Predictions of a model fitted to DFT (not calculations)

1. YPd4CuZn2 intermetallic [R-3m]: ML-r²SCAN Drude plasma energy ħΩ_p 5.07 eV
2. Si0.34N0.47O0.19 glass (ρ = 3.219 g/cm³): ML-r²SCAN+rVV10 (remark: a learned potential made the glass) formation energy relative to the pure elements -1.34 eV/atom
3. Sm2IrLa3 [P3m1]: ML-r²SCAN bulk modulus B_0 34.5 GPa
4. Sc4Ni2Hg5 [P2/m]: ML-r²SCAN Drude plasma energy ħΩ_p 3.74 eV
5. W-terminated W2B(001) (CuAl2 structure) with a Ni(001) overlayer: ML-r²SCAN+rVV10 (remark: this method failed a lab check) work of separation 5.75 J/m2
6. In5As2P3 [P21/c], As migration by the vacancy mechanism, charge: 3, path: the easiest: ML-HSE06 on a learned potential's paths migration barrier 1.56 eV
7. Zr16Ti2C11S [P3]: ML-r²SCAN bulk modulus B_0 165 GPa
8. CsKCeCl6 (cesium potassium cerium chloride) [I4/mcm]: ML-r²SCAN+rVV10 and HSE06 total (electronic + ionic) dielectric constant 7.0
9. K2BeGeSe4 [I-42m]: ML-r²SCAN ε_∞ (r2SCAN) 4.94
10. amorphous Zn84Mg16 oxide: ML-r²SCAN (remark: a learned potential made the glass) static dielectric constant ε_0 11.5
11. BaSi7N10 [Pc], C_{N}: ML-HSE (remark: further charges may be stable) acceptor ionization energy (0/−) 1.82 eV
12. amorphous Mg44Si37K13Zn6 oxide: ML-r²SCAN+rVV10 (remark: a learned potential made the glass) modulus of elasticity in tension 78 GPa